Estimated by a model fitted to DFT

surrogate r2SCAN meta-GGA predicts that B migration by the vacancy mechanism in Y2O3 [Ia-3] (bixbyite, on Y's site, paired with a vacancy of Y, charge -3) has a migration barrier of 2.17 eV.